{"formula": "amorphous SiO2/HfO2 with a mixed-oxide dipole layer (75% Ge, 25% Ca)", "xc": "ML-r2SCAN", "remark": "a learned potential made the glass; this method failed a lab check; the HfO2 is largely crystalline", "shift in threshold voltage [V]": -0.295}
{"formula": "amorphous SiO2/HfO2 with a mixed-oxide dipole layer (75% Ti, 25% C)", "xc": "ML-r2SCAN", "remark": "a learned potential made the glass; this method failed a lab check; the HfO2 is largely crystalline", "shift in threshold voltage [V]": -0.165}
{"formula": "amorphous SiO2/HfO2 with an oxide layer of 75% V and 25% Gd", "xc": "ML-r2SCAN", "remark": "a learned potential made the glass; this method failed a lab check; the HfO2 is largely crystalline", "shift in threshold voltage [V]": -0.240}
{"formula": "amorphous SiO2/HfO2 with an oxide layer of 50% Ga and 50% Y, at 3.6×10¹⁴ cations/cm²", "xc": "ML-r2SCAN", "remark": "a learned potential made the glass; this method failed a lab check; the HfO2 is largely crystalline", "shift in threshold voltage [V]": -0.173}
{"formula": "amorphous SiO2/HfO2 with a mixed-oxide dipole layer (75% Ga, 25% Zr)", "xc": "ML-r2SCAN", "remark": "a learned potential made the glass; this method failed a lab check; the HfO2 is largely crystalline", "shift in threshold voltage [V]": 0.078}
{"formula": "amorphous SiO2/HfO2 with a mixed-oxide dipole layer (50% B, 50% Mo)", "xc": "ML-r2SCAN", "remark": "a learned potential made the glass; this method failed a lab check; the HfO2 is largely crystalline", "shift in threshold voltage [V]": -0.224}
{"formula": "amorphous SiO2/HfO2 with a mixed-oxide dipole layer (75% Pa, 25% Gd)", "xc": "ML-r2SCAN", "remark": "a learned potential made the glass; this method failed a lab check; the HfO2 is largely crystalline", "shift in threshold voltage [V]": -0.191}
{"formula": "amorphous SiO2/HfO2 with a mixed-oxide dipole layer (75% Li, 25% Ta)", "xc": "ML-r2SCAN", "remark": "a learned potential made the glass; this method failed a lab check; the HfO2 is largely crystalline", "shift in threshold voltage [V]": -0.818}
{"formula": "amorphous SiO2/HfO2 with a mixed-oxide dipole layer (75% Rb, 25% Po)", "xc": "ML-r2SCAN", "remark": "a learned potential made the glass; this method failed a lab check; the HfO2 is largely crystalline", "shift in threshold voltage [V]": -1.803}
{"formula": "amorphous SiO2/HfO2 with a mixed-oxide dipole layer (75% Dy, 25% Li)", "xc": "ML-r2SCAN", "remark": "a learned potential made the glass; this method failed a lab check; the HfO2 is largely crystalline", "shift in threshold voltage [V]": -0.568}
{"formula": "amorphous SiO2/HfO2 with a mixed-oxide dipole layer (50% Al, 50% Y)", "xc": "ML-r2SCAN", "remark": "a learned potential made the glass; this method failed a lab check; the HfO2 is largely crystalline", "shift in threshold voltage [V]": -0.171}
{"formula": "amorphous SiO2/HfO2 with a mixed-oxide dipole layer (50% P, 50% Y)", "xc": "ML-r2SCAN", "remark": "a learned potential made the glass; this method failed a lab check; the HfO2 is largely crystalline", "shift in threshold voltage [V]": -0.332}
{"formula": "amorphous SiO2/HfO2 with a mixed-oxide dipole layer (75% Sn, 25% Ba)", "xc": "ML-r2SCAN", "remark": "a learned potential made the glass; this method failed a lab check; the HfO2 is largely crystalline", "shift in threshold voltage [V]": -0.442}
{"formula": "amorphous SiO2/HfO2 with a mixed-oxide dipole layer (75% Tl, 25% Ge)", "xc": "ML-r2SCAN", "remark": "a learned potential made the glass; this method failed a lab check; the HfO2 is largely crystalline", "shift in threshold voltage [V]": -1.059}
{"formula": "amorphous SiO2/HfO2 with a mixed-oxide dipole layer (50% B, 50% In)", "xc": "ML-r2SCAN", "remark": "a learned potential made the glass; this method failed a lab check; the HfO2 is largely crystalline", "shift in threshold voltage [V]": -0.122}
{"formula": "amorphous SiO2/HfO2 with an oxide layer of 75% Sn and 25% Ta", "xc": "ML-r2SCAN", "remark": "a learned potential made the glass; this method failed a lab check; the HfO2 is largely crystalline", "shift in threshold voltage [V]": -0.092}